Learned estimates of DFT results for known or invented materials.

With ML-r2SCAN, quasi-harmonic to first order, we obtain for V4Ir2CN [P-3m1] a mean linear thermal expansion at 300 K by r2SCAN of 7 10⁻⁶/K.
With ML-DD-RSH-CAM, we obtain for a scandium-for-strontium substitution in Ca$_{2}$O$_{3}$Sr [P$\bar{3}$m1, trigonal] (remark: further charges may be stable) a transition level above valence band (+1/0) of 6.1 eV.
Calculations on Ti(0001)/monolayer ZrSe$_{2}$ with ML-r2SCAN+rVV10 yield a unrelaxed work of separation of 2.6 J/m².
With ML-r2SCAN meta-GGA, we obtain for IrTe2 on CdSe(0001) an interface energy of 0.6 J/m².